Estimated by a model fitted to DFT

β-gallium oxide [C2/m, monoclinic], La–N complex (La_Ga–Nᵢ)
functional: ML-predicted hybrid DFT (HSE06)
complex binding energy (Fermi level at the host's own trapped hole's level, > 0 is attractive): -0.3 eV

diamond cubic silicon, H–Mn complex (Hᵢ–Mnᵢ)
functional: ML-hybrid DFT (HSE06)
complex binding energy ((Hᵢ-Mnᵢ)⁰ from Hᵢ⁻¹ + Mnᵢ⁺¹, > 0 is attractive): 1.9 eV

bixbyite indium oxide, C–Sn complex (C_In–Sn_In)
functional: ML-hybrid DFT (HSE06)
complex binding energy (EF at the CBM, > 0 is attractive): 0.16 eV

monoclinic HfO2 [P21/c], In on Hf's site next to Ni on Hf's site
functional: surrogate hybrid DFT (HSE06)
complex binding energy ((In_Hf-Ni_Hf)⁰ from In_Hf⁻¹ + Ni_Hf⁺¹, > 0 is attractive): 0.58 eV

InGaZnO4 [P2/m], K on Zn's site next to Li on Zn's site, an ordered alloy
functional: surrogate hybrid DFT (HSE06)
complex binding energy (neutral defects, > 0 is attractive): 0.85 eV

2H-tungsten disulfide, Re–Si complex (Re_W–Si_W)
functional: ML-hybrid DFT (HSE06)
complex binding energy (EF at the VBM, > 0 is attractive): 0.11 eV

m-zirconia, F–K complex (F_O–Kᵢ)
functional: surrogate hybrid DFT (HSE06)
complex binding energy ((F_O-Kᵢ)⁺² from F_O⁺¹ + Kᵢ⁺¹, > 0 is attractive): -0.11 eV

θ-Al2O3 [C2/m], N on O's site next to interstitial Li
functional: estimated hybrid DFT (HSE06)
complex binding energy ((N_O-Liᵢ)⁺² from N_O⁺¹ + Liᵢ⁺¹, > 0 is attractive): -0.55 eV

cuprite cuprous oxide, Hf–Co complex (Hf_Cu–Coᵢ)
functional: ML-estimated hybrid DFT (HSE06)
complex binding energy (neutral defects, > 0 is attractive): 0.87 eV

4H-silicon carbide, Al–Ge complex (Al_C–Ge_Si)
functional: ML-estimated hybrid DFT (HSE06)
complex binding energy ((Al_C-Ge_Si)⁻¹ from Al_C⁻¹ + Ge_Si⁰, > 0 is attractive): -0.02 eV

c-boron nitride, C–Hf complex (C_B–Hf_B)
functional: estimated hybrid DFT (HSE06)
complex binding energy ((C_B-Hf_B)⁻¹ from C_B⁻¹ + Hf_B⁰, > 0 is attractive): 2.04 eV

alpha-quartz SiO2 [P3221], vacancy of O next to interstitial Li
functional: ML-hybrid DFT (HSE06)
complex binding energy (EF at the VBM, > 0 is attractive): -1.63 eV

calcium fluoride [Fm3̄m, cubic], Be–Zn complex (Be_Ca–Zn_Ca)
functional: ML-estimated hybrid DFT (HSE06)
complex binding energy ((Be_Ca-Zn_Ca)⁰ from Be_Ca⁰ + Zn_Ca⁰, > 0 is attractive): 0.43 eV

carbon [Fd3̄m, cubic], Ga–Mg complex (Ga_C–Mg_C)
functional: surrogate hybrid DFT (HSE06)
complex binding energy ((Ga_C-Mg_C)⁺¹ from Ga_C⁰ + Mg_C⁺¹, > 0 is attractive): 4.49 eV

zinc-blende gallium arsenide, Cu–Y complex (Cu_Ga–Y_Ga)
functional: ML-predicted hybrid DFT (HSE06)
complex binding energy ((Cu_Ga-Y_Ga)⁻¹ from Cu_Ga⁻¹ + Y_Ga⁰, > 0 is attractive): 0.1 eV

molybdenite (molybdenum disulfide) [P6₃/mmc, hexagonal], C–N complex (C_S–Nᵢ)
functional: ML-estimated hybrid DFT (HSE06)
complex binding energy ((C_S-Nᵢ)⁰ from C_S⁰ + Nᵢ⁰, > 0 is attractive): 2.19 eV

2H-tungsten diselenide, interstitial Cl atom complexed with an interstitial vanadium atom
functional: ML-hybrid DFT (HSE06)
complex binding energy ((Clᵢ-vanadiumᵢ)⁺¹ from Clᵢ⁰ + vanadiumᵢ⁺¹, > 0 is attractive): 0.8 eV

wurtzite aluminum nitride, Te–Co complex (Te_N–Coᵢ)
functional: ML-hybrid DFT (HSE06)
complex binding energy (neutral defects, > 0 is attractive): 1.45 eV

germanium-I, Te–Te complex (Te_Ge–Te_Ge)
functional: surrogate hybrid DFT (HSE06)
complex binding energy (neutral defects, > 0 is attractive): -0.13 eV

zincite (zinc oxide), Si–F complex (Si_O–Fᵢ)
functional: ML-hybrid DFT (HSE06)
complex binding energy ((Si_O-Fᵢ)⁺¹ from Si_O⁺² + Fᵢ⁻¹, > 0 is attractive): 2.39 eV

wurtzite GaN [P63mc], Br on N's site next to Cd on Ga's site
functional: estimated hybrid DFT (HSE06)
complex binding energy ((Br_N-Cd_Ga)⁺¹ from Br_N⁺² + Cd_Ga⁻¹, > 0 is attractive): 1.28 eV

β-silicon nitride [P6₃/m, hexagonal], C–Te complex (C_Si–Te_N)
functional: ML-estimated hybrid DFT (HSE06)
complex binding energy ((C_Si-Te_N)⁻³ from C_Si⁻² + Te_N⁻¹, > 0 is attractive): 3.66 eV

cassiterite (tin dioxide), Be–K complex (Be_Sn–Kᵢ)
functional: ML-hybrid DFT (HSE06)
complex binding energy (EF at the VBM, > 0 is attractive): 0.47 eV

ceria (CeO₂), Cl–H complex (Cl_O–Hᵢ)
functional: surrogate hybrid DFT (HSE06)
complex binding energy ((Cl_O-Hᵢ)⁺⁴ from Cl_O⁺³ + Hᵢ⁺¹, > 0 is attractive): -0.11 eV

wurtzite beryllium oxide, Li–Na complex (Li_Be–Na_Be)
functional: surrogate hybrid DFT (HSE06)
complex binding energy (EF at the VBM, > 0 is attractive): 0.71 eV

HZO [Pc, monoclinic], La–Mn complex (La_Zr–Mn_Zr), an ordered alloy
functional: estimated hybrid DFT (HSE06)
complex binding energy ((La_Zr-Mn_Zr)⁺² from La_Zr⁰ + Mn_Zr⁺², > 0 is attractive): 0.55 eV

α-quartz germanium dioxide, Be–Ni complex (Beᵢ–Niᵢ)
functional: estimated hybrid DFT (HSE06)
complex binding energy (neutral defects, > 0 is attractive): 0.54 eV

zircon-type hafnium silicate, C–Mg complex (C_Hf–Mg_Hf)
functional: ML-hybrid DFT (HSE06)
complex binding energy ((C_Hf-Mg_Hf)⁻⁴ from C_Hf⁻² + Mg_Hf⁻², > 0 is attractive): -0.72 eV

rutile TiO2 [P42/mnm], La on Ti's site next to Mo on Ti's site
functional: ML-estimated hybrid DFT (HSE06)
complex binding energy ((La_Ti-Mo_Ti)⁰ from La_Ti⁻¹ + Mo_Ti⁺¹, > 0 is attractive): 0.09 eV

zinc-blende SiGe [F4̄3m, cubic], Zn–vacancy complex (Zn_Si–v_Si), an ordered alloy
functional: ML-predicted hybrid DFT (HSE06)
complex binding energy (EF at the CBM, > 0 is attractive): -0.52 eV